Predictions of a model fitted to DFT for materials that may not exist (not calculations):

We ran ML-HSE06 hybrid DFT on InScS in No. 62 and found that its predicted electronic band gap is 0.00 eV.